# Approximate values from a learned model for real and hypothetical materials

trigonal RbMgAsCl₆ (#149)
functional: ML-r²SCAN+rVV10
effective mass of a hole (m*h): 18 m_0

triclinic HfTi₃SiSb₄Pt₅ (#2)
functional: ML-DFT (r2SCAN)
effective mass of a hole (m*h): 1.3 m_0

triclinic C₁₀H₂₆O₆P₂Sn (#2)
functional: ML-r²SCAN+rVV10
effective mass of a hole (m*h): 12 m_0

triclinic LiIn₁₄RuO₂₄ (#2)
functional: ML-r²SCAN, averaged at 300 K, over all directions
mean hole effective mass mh*: 11 m_0

monoclinic C₁₂H₉ClN₂O₄S (#9)
functional: ML-r²SCAN+rVV10
effective mass of a hole (m*h): 10 m_0

MnBTaO6 (P42nm)
functional: ML-r²SCAN+U
effective mass of a hole (m*h): 1.9 m_0

triclinic Er₄(Te₄O₁₀)(SO₄)₄ (#2)
functional: ML-DFT (r2SCAN)
effective mass of a hole (m*h): 6 m_0

triclinic MgBeZnCdSe₄ (#2)
functional: ML-r²SCAN, averaged at 300 K, over all directions
mean hole effective mass mh*: 0.9 m_0

KRb4Sr2AsCl12 (P3m1)
functional: ML-r²SCAN+rVV10
effective mass of a hole (m*h): 11 m_0

CdGaAsTe (R3m)
functional: ML-HSE06 with spin-orbit coupling where it matters, averaged at 300 K, over all directions
avg. mh* at the HSE06 level: 0.3 m_0

trigonal RbPbSbBr₆ (#149)
functional: ML-r²SCAN+rVV10
effective mass of a hole (m*h): 7 m_0

monoclinic PtAuF₆ (#15)
functional: ML-DFT (r2SCAN)
effective mass of a hole (m*h): 5 m_0

rhombohedral AcHIBr (#160)
functional: ML-r²SCAN+rVV10
effective mass of a hole (m*h): 2.1 m_0

triclinic C₁₅H₁₆Br₂N₂Pd (#2)
functional: ML-r²SCAN+rVV10
effective mass of a hole (m*h): 12 m_0

Rb6Pu3Pb3Se8S4 (P212121)
functional: ML-r²SCAN+rVV10
effective mass of a hole (m*h): 2.1 m_0

Na2Cr2US6 (P3)
functional: ML-HSE06 with spin-orbit coupling where it matters, averaged at 300 K, over all directions
avg. mh* at the HSE06 level: 7 m_0

orthorhombic Ca₄Gd₄Ge₂O₁₃ (#19)
functional: ML-DFT (r2SCAN)
effective mass of a hole (m*h): 7 m_0

monoclinic K₃CeF₇ (#8)
functional: ML-DFT (r2SCAN)
effective mass of a hole (m*h): 20 m_0

Rb2NaVCF5 (C2/c)
functional: ML-r²SCAN+U
effective mass of a hole (m*h): 40 m_0

rhombohedral Ra₃La₄O₉ (#146)
functional: ML-DFT (r2SCAN)
effective mass of a hole (m*h): 3.1 m_0

hexagonal Rb₂Si₄O₉ (#176)
functional: ML-r²SCAN+rVV10
effective mass of a hole (m*h): 2.6 m_0

monoclinic PdHfF₈ (#15)
functional: ML-r²SCAN+rVV10
effective mass of a hole (m*h): 11 m_0

monoclinic Rb₂NbBr₄F₂ (#12)
functional: ML-r²SCAN+U
effective mass of a hole (m*h): 25 m_0

Ag2HgIn2S5 (Cm)
functional: ML-HSE06 + spin-orbit coupling
effective mass of a hole (m*h): 0.7 m_0